CdZnTe2 (cadmium zinc telluride) [I-42d, No. 122], Ta_Zn defect, in the growth that favours it most | ML-r2SCAN+rVV10 with HSE06 band edges (remark: further charges may be stable) | formation energy with Fermi level in mid gap 2.0 eV
phosphorus trioxide [P21/m, No. 11] | ML-r2SCAN meta-GGA | electronic permittivity by r2SCAN 3.0
Rb2Pd3Se4 (rubidium palladium selenide) [Fmmm, No. 69], (001) face | ML-r2SCAN meta-GGA | surface energy 0.1 J/m2
Cs2W5O16 [C2/c] | ML-r2SCAN meta-GGA | energy of formation -2.4 eV/atom
amorphous Ca54Sb46 oxynitride with 29% N | ML-r2SCAN meta-GGA (remark: a learned potential made the glass) | formation energy -1.9 eV/atom
Zn2Ge5Pd25Pb3 [P4/mmm, No. 123] | ML-r2SCAN, quasi-harmonic to first order | mean linear thermal expansion at 300 K by r2SCAN 14 10⁻⁶/K
Ba4Y3F17 (barium yttrium fluoride) [R-3, No. 148], Ba_Y defect | ML-HSE06 hybrid DFT (remark: further charges may be stable) | transition level above valence band (0/-1) 1.5 eV
Ba7SnN6 (barium tin nitride) [Pbcn, No. 60], (112) face, from the bulk band edges | ML-HSE06 hybrid DFT | ionization energy 2.1 eV
lithium tellurite [P21/c, No. 14] | ML-r2SCAN meta-GGA (remark: without LO-TO splitting) | top optical phonon 777 cm-1
Td-MoTe2/ML ZrSe2 contact | ML-r2SCAN+rVV10 with HSE06 band edges (remark: this method failed a lab check) | electron barrier 0.2 eV
barium germanate [P-1, No. 2], O_i defect | ML-HSE06 hybrid DFT (remark: further charges may be stable) | transition level above valence band (0/-1) 2.7 eV
Ni8Cu3Zn intermetallic [P4/mmm, No. 123] | ML-GGA-PBEsol | estimated band gap 0.0 eV
YCu7O12 (yttrium copper oxide) [Im-3, No. 204] | ML-r2SCAN+U (remark: without LO-TO splitting) | top optical phonon 616 cm-1
P6/mmm SrPd5 (10-10)/Fm-3m SrS (100) Schottky contact, coincidence cell 2 | ML-r2SCAN+rVV10 with HSE06 band edges (remark: this method failed a lab check) | electron barrier 1.5 eV
RbGa3 intermetallic [I-4m2, No. 119] | ML-r2SCAN meta-GGA | electronic permittivity by r2SCAN 26
film of FeGe on Si (100) | ML-r2SCAN with HSE06 band edges (remark: this method failed a lab check) | electron barrier 0.5 eV